Properties predicted by machine learning for known or invented materials:

ML-DFT-r2SCAN run on non-crystalline Al–Y–Sc–O–N (28.2 at.% Al, 11 at.% Y, 4.8 at.% Sc, 35.8 at.% O and 20.1 at.% N) (remark: a learned potential made the glass) finished: estimated bandgap energy with band tails included = 3.03 eV